Formula & Space group & Case & Functional & Result \\
\hline
monoclinic Ca$_3$Sr$_2$As$_4$ & P2$_1$/c, No. 14 & at 300 K & ML-r²SCAN & isotopically pure κ$_{ph}$ 2.03 W/m·K \\
tetragonal AlCa$_2$CuSe$_4$ & I$\bar{4}$2m, No. 121 & - & ML-r²SCAN & isotropic average of the lattice thermal conductivity tensor at room temperature without isotopic disorder (phonon Boltzmann equation, r2SCAN meta-GGA) 1.02 W/m·K \\
monoclinic Mg$_2$Li$_4$GeSe$_2$ & P2, No. 3 & temperature: 300 & ML-r²SCAN & isotropic average of the lattice thermal conductivity tensor at room temperature without isotopic disorder (phonon Boltzmann equation, r2SCAN meta-GGA) 2.40 W/m·K \\
BaHgSb4F24 & Cm & at 300 K & ML-r²SCAN+rVV10 & isotopically pure κ$_{ph}$ 0.59 W/m·K \\
rhombohedral In$_4$HgAs$_4$Se & R3m, No. 160 & - & ML-r²SCAN & isotropic average of the lattice thermal conductivity tensor at room temperature without isotopic disorder (phonon Boltzmann equation, r2SCAN meta-GGA) 3.11 W/m·K \\
rhombohedral Al$_4$InSb$_5$ & R3m, No. 160 & temperature: 300 & ML-r²SCAN+rVV10 & isotropic average of the lattice thermal conductivity tensor at room temperature without isotopic disorder (phonon Boltzmann equation, r2SCAN meta-GGA) 19.6 W/m·K \\
rhombohedral La$_2$H$_4$S & R$\bar{3}$m, No. 166 & at 300 K & ML-r²SCAN+rVV10 & isotopically pure κ$_{ph}$ 13.0 W/m·K \\
Ba2CaMoO6 & P21/c & at 300 K & ML-r²SCAN & isotopically pure κ$_{ph}$ 1.58 W/m·K \\